Machine-learning estimates, not calculations

Formula	Theory	Remark	Work of separation [J/m²]
HfRu(110) (Pm-3m)/molybdenum diselenide (0001) (P6$_3$/mmc) junction	ML-r2SCAN+rVV10	this method failed a lab check: work of separation	1.4